Surrogate-model predictions

{"compound": "monoclinic HfO2", "system": "nearest-neighbour pair of N occupying one O site and As substituting for Hf", "method": "estimated HSE06", "remark": "shallow levels aren't counted", "ε(+4/0) measured down from the conduction band edge [eV]": 4.12}